GaN/a-Sc0.5Ti0.5O1.07N0.46 interface / ML-r²SCAN with hybrid band edges (remark: a learned potential made the glass; this method failed a lab check) / electron barrier: 0.5 eV
1L WSe2/a-Sc0.8Hf0.2O1.37N0.15 interface / ML-r²SCAN with hybrid band edges (remark: a learned potential made the glass; this method failed a lab check) / electron barrier: 1.9 eV
4H-SiC/a-Al0.8Be0.2O1.4 interface / ML-r²SCAN with hybrid band edges (remark: a learned potential made the glass; this method failed a lab check) / electron barrier: 1.1 eV
GaN/a-Nd0.8Ta0.2O1.7 interface / ML-r²SCAN with hybrid band edges (remark: a learned potential made the glass; this method failed a lab check; 4f levels left out) / electron barrier: 1.6 eV
amorphous B0.8Sc0.2O1.5 on monolayer MoTe2 / ML-r²SCAN with hybrid band edges (remark: a learned potential made the glass; this method failed a lab check) / electron barrier: 2.6 eV
SiGe/a-N0.7Be0.3O1.35 interface / ML-r²SCAN with hybrid band edges (remark: a learned potential made the glass; this method failed a lab check) / electron barrier: 2.2 eV
4H-SiC/a-Al0.9Sn0.1O1.13N0.28 interface / ML-r²SCAN with hybrid band edges (remark: a learned potential made the glass; this method failed a lab check) / electron barrier: -0.2 eV
GaN/a-Sr0.6Ca0.4O interface / ML-r²SCAN with hybrid band edges (remark: a learned potential made the glass; this method failed a lab check) / electron barrier: 1.0 eV
amorphous Hf0.9Lu0.1O1.95 on monolayer WSe2 / ML-r²SCAN with hybrid band edges (remark: a learned potential made the glass; this method failed a lab check) / electron barrier: 1.6 eV
4H-SiC/a-Ca2Hf2O7 interface / ML-r²SCAN with hybrid band edges (remark: a learned potential made the glass; this method failed a lab check) / electron barrier: 0.5 eV
GaN/a-Nb0.9Zr0.1O2.45 interface / ML-r²SCAN with hybrid band edges (remark: a learned potential made the glass; this method failed a lab check) / electron barrier: 0.8 eV
amorphous La0.7Y0.3O1.29N0.14 on InAs / ML-r²SCAN with hybrid band edges (remark: a learned potential made the glass; this method failed a lab check) / electron barrier: 2.8 eV
GaN/a-Ba0.9Al0.1O1.05 interface / ML-r²SCAN with hybrid band edges (remark: a learned potential made the glass; this method failed a lab check) / electron barrier: 0.9 eV
1L WS2/a-Sc0.5Ti0.5O1.07N0.46 interface / ML-r²SCAN with hybrid band edges (remark: a learned potential made the glass; this method failed a lab check) / electron barrier: 0.7 eV
amorphous La0.9Be0.1O1.45 on GaN / ML-r²SCAN with hybrid band edges (remark: a learned potential made the glass; this method failed a lab check) / electron barrier: 1.8 eV
amorphous P0.9Ta0.1O2.5 on Si / ML-r²SCAN with hybrid band edges (remark: a learned potential made the glass; this method failed a lab check) / electron barrier: 3.4 eV
GaN/a-Sn0.9La0.1O1.95 interface / ML-r²SCAN with hybrid band edges (remark: a learned potential made the glass; this method failed a lab check) / electron barrier: -1.0 eV
amorphous Ga0.9Sc0.1O1.5 on monolayer WS2 / ML-r²SCAN with hybrid band edges (remark: a learned potential made the glass; this method failed a lab check) / electron barrier: 0.0 eV
amorphous Ti0.6Be0.4O1.6 on AlGaAs2 / ML-r²SCAN with hybrid band edges (remark: a learned potential made the glass; this method failed a lab check) / electron barrier: 0.1 eV
amorphous Zr0.6Si0.4O2 on SiGe3 / ML-r²SCAN with hybrid band edges (remark: a learned potential made the glass; this method failed a lab check) / electron barrier: 2.4 eV
Ge/a-Zr0.7Ti0.3O1.71N0.19 interface / ML-r²SCAN with hybrid band edges (remark: a learned potential made the glass; this method failed a lab check) / electron barrier: 1.5 eV
GaN/a-Ga0.6Er0.4O1.09N0.27 interface / ML-r²SCAN with hybrid band edges (remark: a learned potential made the glass; this method failed a lab check; 4f levels left out) / electron barrier: 0.7 eV
GaP/a-La0.9Zn0.1O1.45 interface / ML-r²SCAN with hybrid band edges (remark: a learned potential made the glass; this method failed a lab check) / electron barrier: 1.2 eV
amorphous Be0.5Ta0.5O1.5N0.17 on InGaP2 / ML-r²SCAN with hybrid band edges (remark: a learned potential made the glass; this method failed a lab check) / electron barrier: 1.3 eV